BeTc<sub>2</sub>O<sub>8</sub> (R-3) was studied in ML-r²SCAN shifted to the HSE06 gap, where its ideal solar cell efficiency for a 0.5 μm thick absorber with direct absorption only equals 0 %.
Within ML-r²SCAN, La5AgGe2Pt2Au4 (P63mc) is found to have a minimum plasma frequency of 1.5 eV.